# Learned estimates of DFT results for possibly hypothetical materials (not first-principles results)

[ML-hybrid DFT (HSE06)] cesium barium protactinium selenide Cs₂BaPaSe₄ (#10), (001)-oriented surface, from the bulk band edges: ionization potential (IP) = 2.1 eV
[ML-DFT (r2SCAN)] Rb₃SbO₄ (102) surface (#62), from the bulk band edges: ionization potential (IP) = 4.6 eV
[ML-r²SCAN+rVV10] ordered SrTe₀.₅Se₀.₅S (010) surface (#9), from the bulk band edges: ionization potential (IP) = 4.4 eV
[ML-DFT (r2SCAN)] lanthanum chromium oxide La₂CrO₆ (#15), (310)-oriented surface, from the bulk band edges: ionization potential (IP) = 6.6 eV
[ML-DFT (r2SCAN)] CaTi2O5 (Cmcm), (112) surface, from the bulk band edges: ionization potential (IP) = 6.6 eV
[ML-DFT (r2SCAN)] calcium magnesium metasilicate (11-20) surface (#161), from the bulk band edges: ionization potential (IP) = 7.8 eV
[ML-hybrid DFT (HSE06)] ordered Sr₀.₅Ca₀.₅O (10-14) surface (#166), from the bulk band edges: ionization potential (IP) = 4.7 eV
[ML-r²SCAN+rVV10] MgSrSiS₄ (001) surface (#11), from the bulk band edges: ionization potential (IP) = 4.2 eV
[ML-hybrid DFT (HSE06)] Nd₆Cd₁₈P₄S₄₁ (01-13) surface (#143), from the bulk band edges (remark: 4f levels left out): ionization potential (IP) = 5.9 eV
[ML-hybrid DFT (HSE06)] barium strontium sulfide BaSr₂S₃ (#164), (0001)-oriented surface, from the bulk band edges: ionization potential (IP) = 3.5 eV
[ML-DFT (r2SCAN)] HfGeO4 (Immm), (011) surface, from the bulk band edges: ionization potential (IP) = 7.4 eV
[ML-hybrid DFT (HSE06)] Sr₃Sb₂Se₈ (10-11) surface (#166), from the bulk band edges: ionization potential (IP) = 5.2 eV
[ML-DFT (r2SCAN)] barium magnesium oxide BaMgO₂ (#14), (001)-oriented surface, from the bulk band edges: ionization potential (IP) = 4.8 eV
[ML-r²SCAN+U] BaMnB₂O₅ (010) surface (#14), from the bulk band edges: ionization potential (IP) = 4.5 eV
[ML-hybrid DFT (HSE06)] Sr₃SiAs₄ (101) surface (#62), from the bulk band edges: ionization potential (IP) = 3.7 eV
[ML-DFT (r2SCAN)] BiScTeO₆ (10-12) surface (#163), from the bulk band edges: ionization potential (IP) = 6.7 eV
[ML-r²SCAN+rVV10] francium rubidium cobalt fluoride Fr₂RbCoF₆ (#71), (001)-oriented surface, from the bulk band edges: ionization potential (IP) = 5.2 eV
[ML-hybrid DFT (HSE06)] Ba₄As₂Te (101) surface (#81), from the bulk band edges: ionization potential (IP) = 3.4 eV
[ML-DFT (r2SCAN)] Sr₂P₂TeO₉ (010) surface (#2), from the bulk band edges: ionization potential (IP) = 6.8 eV
[ML-hybrid DFT (HSE06)] K₂Se₂O₈ (10-2) surface (#2), from the bulk band edges: ionization potential (IP) = 8.3 eV
[ML-hybrid DFT (HSE06)] zinc titanium nitride (10-17) surface (#166), from the bulk band edges: ionization potential (IP) = 5.0 eV
[ML-hybrid DFT (HSE06)] ordered Ba₀.₂₅Sr₀.₇₅MnO₃ (0001) surface (#164), from the bulk band edges: ionization potential (IP) = 5.6 eV
[ML-r²SCAN+rVV10] GaAsS₃ (001) surface (#62), from the bulk band edges: ionization potential (IP) = 6.0 eV
[ML-r²SCAN+rVV10] Ga3AlP4 (I-42m), (101) surface, from the bulk band edges: ionization potential (IP) = 5.4 eV